Estimates only: a machine-learned model predicted what each named method would give, and no value below is a calculation or measurement. Some random noise has been added.

Property: work of separation (relaxed, with the impurity staying on whichever surface gives the lower energy); system: Mo(110) in contact with Pd$_{2}$Si(10$\bar{1}$1) across an interface containing 0.67 ML of magnesium (remark: not checked against measurements); ML-predicted r2SCAN value: about 2.27 J m-2.
Using ML-predicted r²SCAN+rVV10, we find that the relaxed work of separation for VB(101) coated with Cu(111), with chlorine at 10.4 atoms per nm² at the boundary (remark: this method has passed no lab check, and failed one on pairs that react) is about 0.76 J m-2.
For Nb(110) deposited over 4.1 magnesium atoms per square nanometre on Mo$_{2}$C(111) (remark: this method has passed no lab check, and failed one on pairs that react), the relaxed film-substrate work of separation expected from ML-predicted r²SCAN+rVV10 is 3.5 J m-2.
For Pd(111) on TiN(001) with 1.1e15 sulfur atoms per square centimetre between them (remark: not checked against measurements), the impurity-modified work of separation expected from ML-predicted r2SCAN is 0.7 J m-2.
The ML-predicted r²SCAN+rVV10 number for the separation energy per unit area (after relaxation, impurity kept on the side that minimizes the energy) of the CuZn(110)/rock salt-type TaN(001) stack with 5.2 atoms of nitrogen per square nanometre between the layers (remark: this method has passed no lab check, and failed one on pairs that react) is 2.2 J m-2.
The value we adopt for the ML-predicted r²SCAN+rVV10 relaxed work of adhesion of Mo(110) bonded to Mo-terminated Mo$_{2}$B(001) with nitrogen at 0.56 monolayer coverage in between (remark: this method has passed no lab check, and failed one on pairs that react) is 4.3 J m-2.
Property: interfacial work of separation (both surfaces relaxed, impurity retained by the one that binds it more strongly); system: Ag(111) bonded to Ta-terminated tungsten carbide-type TaN(10$\bar{1}$2) with 3.5e14 manganese atoms per square centimetre in between (remark: this method has passed no lab check, and failed one on pairs that react); ML-predicted r²SCAN+rVV10 value: about 2.6 J m-2.
The ML-predicted r²SCAN+rVV10 value of the relaxed work of adhesion for the Ag(111)/IrO$_{2}$(110) junction incorporating 11.4 oxygen atoms per square nanometre (remark: this method has passed no lab check, and failed one on pairs that react) is about 2.75 J m-2.
In ML-predicted r2SCAN, the work of separation associated with La$_{2}$O$_{3}$(0001) covered first with boron at an areal density of 9.6 nm^-2 and then with Pt(111) (remark: not checked against measurements) is 2.08 J m-2.
Property: work of separation (relaxed, with the impurity staying on whichever surface gives the lower energy); system: the interface between Mo(110) and Mo$_{2}$C(101) containing phosphorus at 1/3 monolayer coverage (remark: this method has passed no lab check, and failed one on pairs that react); ML-predicted r²SCAN+rVV10 value: 3.7 J m-2.
For an overlayer of Ag(111) on Si-terminated V$_{3}$Si(111) with carbon at 0.81 monolayer coverage at the buried interface (remark: not checked against measurements), the relaxed separation energy per unit area expected from ML-predicted r2SCAN is 0.9 J m-2.
